Sr2ScGaS5 (Cmc21); ML-r²SCAN+rVV10; isotopically pure average lattice thermal conductivity at 300 K (r2SCAN, BTE): 2.76 W/m·K
Cs2RuP2 (Cc), temperature: 300; ML-DFT-r2SCAN; isotopically pure average lattice thermal conductivity at 300 K (r2SCAN, BTE): 0.95 W/m·K
Ca2ZrS4 (Cmmm, No. 65), at 300 K; ML-r²SCAN+rVV10; isotopically pure lattice thermal conductivity: 6.5 W/m·K
Mg2Mn5CuRu2O16 (P312, No. 149), at 300 K; ML-r²SCAN+U; isotopically pure lattice thermal conductivity: 6.5 W/m·K
AlGeS (R-3m, No. 166), at 300 K; ML-r²SCAN+rVV10; isotopically pure lattice thermal conductivity: 22.6 W/m·K
Sr32Be7CdSb16Te16 (Pnma, No. 62), at 300 K; ML-r²SCAN+rVV10; isotopically pure lattice thermal conductivity: 1.32 W/m·K
CdInSbTe (R3m), temperature: 300; ML-DFT-r2SCAN; isotopically pure average lattice thermal conductivity at 300 K (r2SCAN, BTE): 6.2 W/m·K
NaSbSe3 (P21/c), at 300 K; ML-DFT-r2SCAN; isotopically pure lattice thermal conductivity: 0.42 W/m·K